{"formula": "Cs2Er2Mo2SiS12", "sg": "P2_12_12_1, No. 19", "xc": "ML-PBE0", "electronic permittivity": 4.51}
{"formula": "(10-11) TiC8 surface", "sg": "P6/mmm, No. 191", "xc": "ML-r2SCAN", "work function [eV]": 4.59}
{"formula": "TiAgZn2", "sg": "P4/mmm, No. 123", "case": "neutral missing Zn atom, zinc chemical potential at its upper limit", "xc": "ML-r2SCAN", "defect formation energy [eV]": 1.48}
{"formula": "amorphous silver-arsenic-antimony (69 at.% Ag, 24 at.% As and 7 at.% Sb)", "xc": "ML-r2SCAN", "remark": "a learned potential made the glass", "static dielectric constant": 22.6}
{"formula": "RuNb electrode on a-SiO2", "xc": "ML-r2SCAN", "remark": "a learned potential made the glass", "unrelaxed work of separation [J/m²]": 1.68}
{"formula": "KNiCrO4·H2O", "sg": "Pmn2_1, No. 31", "xc": "ML-r2SCAN+U", "energy of formation [eV per atom]": -1.62}
{"formula": "W3Rh", "sg": "Pm-3n, No. 223", "xc": "ML-r2SCAN", "shear modulus [GPa]": 129}
{"formula": "InSe monolayer in contact with MoSi2(110)", "xc": "ML-r2SCAN+rVV10", "unrelaxed work of separation [J/m²]": 0.79}
{"formula": "a-Ti0.8Ga0.2O1.9/Si interface", "xc": "ML-r2SCAN with hybrid band edges", "remark": "a learned potential made the glass; this method failed a lab check", "electron barrier [eV]": 0.19}
{"formula": "Rb2RhF6", "sg": "P42/mnm", "xc": "ML-r2SCAN", "energy of formation [eV per atom]": -2.43}
{"formula": "Mg3Sc9Al4Zn6Ag", "sg": "Cmmm, No. 65", "xc": "ML-r2SCAN", "bulk modulus [GPa]": 75}
{"formula": "melt-quenched amorphous Ta14.2Ge10.7Ti5Ca1.6O68.5", "xc": "an ML model of a learned potential", "density [g/cm³]": 5.14}
{"formula": "(201) GeMo2Ir6O18 surface", "sg": "C2/c, No. 15", "xc": "ML-r2SCAN+rVV10", "surface energy [J/m²]": 1.82}
{"formula": "melt-quenched amorphous Hf22.8Si6Zn4.2In2.1O64.9", "xc": "ML-r2SCAN+rVV10", "remark": "a learned potential made the glass", "formation energy [eV/atom]": -3.29}
{"formula": "(010) ScInSe3 surface", "sg": "Cmc2_1, No. 36", "xc": "ML-BEEF-vdW, on RPBE's structures", "adsorption energy of N by BEEF-vdW [eV]": 1.98}
{"formula": "Ho3Gd13O24", "sg": "C2, No. 5", "xc": "ML-r2SCAN", "static permittivity": 13.8}
{"formula": "Ni4B3–BAs(001) interface", "xc": "ML-r2SCAN", "interface energy [J/m²]": 1.37}
{"formula": "N3Cr on amorphous HfSiO4", "xc": "ML-r2SCAN", "remark": "a learned potential made the glass; this method failed a lab check", "effective work function [eV]": 4.36}
{"formula": "rhombohedral RbSmSe2(10-11)/cubic FeSi(110) heterostructure", "xc": "ML-r2SCAN+rVV10 with HSE06 band edges", "remark": "4f levels left out", "valence offset (film less substrate) [eV]": -0.89}
{"formula": "R-3c Al6Ge5(11-20) on Fd-3m Ge(111), fit 4", "xc": "ML-r2SCAN+rVV10 with HSE06 band edges", "valence offset (film less substrate) [eV]": -0.26}
{"formula": "La3Ge2Si2", "sg": "Immm, No. 71", "case": "Ge_Si + Si_Ge antisite pair, charge: 0", "xc": "ML-r2SCAN", "energy to exchange two nearby atoms [eV]": 0.12}
{"formula": "β-Al0.5Ga1.5O3/β-Al1.25In0.25Ga0.5O3 on β-In0.25Ga1.75O3(010)", "xc": "an ML model of a dielectric-dependent hybrid + SOC", "remark": "this method failed a lab check", "electron barrier from the first layer into the second [eV]": 0.30}
{"formula": "Ba4La2Ag7As6Pt7", "sg": "I-4m2, No. 119", "case": "neutral missing Ba atom, barium chemical potential at its upper limit", "xc": "ML-r2SCAN", "defect formation energy [eV]": 4.19}
{"formula": "Immm V3B4(001) on P-3m1 SnS2(0001)", "xc": "ML-r2SCAN+rVV10 with HSE06 band edges", "remark": "this method failed a lab check", "electron barrier [eV]": 0.57}